- Y2CaRuO6 (P2_1/c, No. 14): ML-r2SCAN+U maximum ω_LO(Γ) 674 cm^-1
- MnSiF6 (manganese hexafluorosilicate) (R-3, No. 148): ML-r2SCAN meta-GGA maximum ω_LO(Γ) 846 cm^-1